compound & functional & remark & predicted optical band gap (Tauc) [eV] \\
\hline
non-crystalline 31.6Y$_2$O$_3$–52.9SiO$_2$–15.4Al$_2$O$_3$ (mol%) & ML-r2SCAN with HSE06's shift & a learned potential made the glass; this method failed a lab check & 6.18 \\
non-crystalline 35.1Nb$_2$O$_5$–50.7CaO–14.2B$_2$O$_3$ (mol%) & ML-r2SCAN with HSE06's shift & a learned potential made the glass; this method failed a lab check & 4.55 \\